Approximate values: calculated results with some random noise added.

The table lists the approximate r2SCAN 3D migration barrier for Cl migration by the interstitial mechanism in GaN (P63mc, wurtzite, charge +1) as 1.37 eV.
If approximate r2SCAN (VASP, on a learned potential's structure, cutoff ev: 450, mesh ang: 32) is used for a Σ5(310) grain boundary in Ir with substitutional S at the loose site, the resulting E_seg per defect is -2.5 eV.
Within the approximate r2SCAN+rVV10 with HSE06 band edges approximation, the band offset CBM(Mg2GeO4) − CBM(SrZnO2) for Mg2GeO4(111) (Fd-3m) on top of SrZnO2(001) (Pnma) takes the value 0.06 eV.
In the approximate r2SCAN description of interstitial Sn (Sn_i) diffusion in zinc-blende BAs (charge state +2) (remark: r2SCAN's barrier changed by +1.13 eV from the smaller supercell to the larger, so it may not be converged in the cell's size; In r2SCAN the search met a form with two or more host atoms on other elements' sites, 2.9 eV under the path's top), the 3D migration barrier is 3.3 eV.
Going by approximate HSE06, the metastable (2+/1+) level's depth below the conduction band minimum for the C–Be complex (C_O–Be_Ga) in β-Ga2O3 should be 1.32 eV.
We report the approximate r2SCAN+rVV10 work of separation W_sep for I-42d CuAlSe2(101) on I-42d CuBS2(101) as 1.1 J/m².
Applied to the Cl–Ag complex (Cl_S–Ag_Zn) in zinc-blende ZnS (F-43m, cubic), approximate HSE06 gives the (1+/0) level's depth below the conduction band minimum as about 3.3 eV.
Applied to Al0.75Ga0.25N/In0.0625Al0.375Ga0.5625N, strained to AlN (0001) (remark: this method failed a lab check: barrier for holes), approximate HSE06 + SOC gives the band offset VBM(Al0.75Ga0.25N) − VBM(In0.0625Al0.375Ga0.5625N) as -0.4 eV.
